Values estimated by a neural network for possibly hypothetical materials:

SrS (Fm-3m), (210) surface / ML-PBEsol / IP: 4.61 eV
CrCd12As23 (P1), (-111) surface / ML-r2SCAN+rVV10 / IP: 4.71 eV
Ag3AsS4 (1 0 0) surface (C2) / ML-r2SCAN+rVV10 / IP: 5.70 eV
Ba2Zr3Si5WN14 (R3), (11-20) surface / ML-r2SCAN+rVV10 / IP: 4.69 eV
CsRbCl2F8 (1 0 0) surface (I-4) / ML-r2SCAN / IP: 7.68 eV
Y2SnTe4 (Pnma), (100) surface / ML-r2SCAN / IP: 5.09 eV
SrCa2S3 (1 3 0) surface (Immm) / ML-r2SCAN+rVV10 / IP: 4.83 eV
K8PbI6 (1 0 2) surface (P4/mmm) / ML-r2SCAN+rVV10 / IP: 2.88 eV
CaSc2TeSe3 (1 3 0) surface (Cmcm) / ML-r2SCAN / IP: 5.11 eV
Cs2Li2Ag2Sb2SeS7 (0 1 0) surface (P-1) / ML-r2SCAN+rVV10 / IP: 4.79 eV
InGa2Se3 (0 0 1) surface (C2/m) / ML-r2SCAN+rVV10 / IP: 5.78 eV
Zn7CdSeS7 (1 1 0) surface (Fm-3m) / ML-r2SCAN / IP: 5.69 eV